Rough figures, taken from calculations and perturbed at random.

The approximate r2SCAN prediction for the migration barrier (in all three dimensions) of vanadium migration by the interstitial mechanism in ZnTe (F-43m, zinc-blende, charge 0, unpaired electrons: 3) (remark: The search reached its limit of time before it had tried every likely hop, so a lower path is likelier than usual; In r2SCAN, at the highest saddle, a mostly filled level lies 0.31 eV above the host's conduction edge, so with that method's gap the defect may not hold this charge there; If the spin changes on the way, to 5 unpaired electrons, the barrier in r2SCAN could be as low as 0.73 eV; If the spin changes on the way, to 5 unpaired electrons, the barrier in HSE06 could be as low as 0.82 eV) is 0.6 eV.
Q: What is the approximate HSE06 migration barrier (in all three dimensions) for diffusion of Al-site Ge via Al vacancies in zinc-blende aluminum arsenide (F-43m, no. 216, 2- charge state)? A: 2.2 eV.
Density functional theory with approximate r2SCAN puts the migration barrier (along [0 0 1]) for Ag_i diffusion in orthorhombic disilicon dinitride oxide (Cmc21, no. 36, 1+ charge state) at about 0.68 eV.
We consider Ge migration by the vacancy mechanism in In2O3 (Ia-3, bixbyite, on In's site, paired with a vacancy of In, charge -2), for which the approximate HSE06 migration barrier (in all three dimensions) is about 2.38 eV.
The migration barrier (along [0 0 1]) for K_i diffusion in rutile germanium dioxide (P42/mnm, no. 136, 1+ charge state), according to approximate HSE06, is 0.15 eV.
Within approximate r2SCAN, the migration barrier (along [0 0 1]) for Ge migration by the interstitial mechanism in ZrSiO4 (I41/amd, zircon-type, charge 0) comes to about 0.86 eV.
The migration barrier (along [0 0 1]) for Au_i diffusion in zircon-type ZrSiO4 (I41/amd, no. 141, 1+ charge state), according to approximate HSE06, is about 0.43 eV.
For Sn_i diffusion in wurtzite aluminum nitride (P63mc, no. 186, neutral charge state) (remark: r2SCAN's barrier changed by +0.33 eV from the smaller supercell to the larger, so it may not be converged in the cell's size), the migration barrier (within the (0 0 1) plane) expected from approximate r2SCAN is 1.0 eV.
Our approximate HSE06 estimate of the migration barrier (along [0 0 1]) for N migration by the interstitial mechanism in HfO2 (Pca21, polar orthorhombic, charge -3) (remark: r2SCAN's barrier changed by -0.35 eV from the smaller supercell to the larger, so it may not be converged in the cell's size) is about 1.7 eV.
We report the approximate r2SCAN migration barrier (in all three dimensions) for Sb_i diffusion in zinc-blende ZnSe (F-43m, no. 216, 1+ charge state) as 1.14 eV.
